Values estimated by a neural network for real and hypothetical materials:

Q: What does ML-r²SCAN+rVV10 give for Pnma NiSi(111) on I41/amd Mo2N(100) (remark: this method failed a lab check)?
A: The work of separation W_sep is 3.39 J/m^2.

Q: What does ML-r²SCAN+rVV10 give for MAX-phase Ti2GaN (0001) grown on hexagonal PtSn (10-10) (remark: this method failed a lab check)?
A: The work of separation W_sep is 3.37 J/m^2.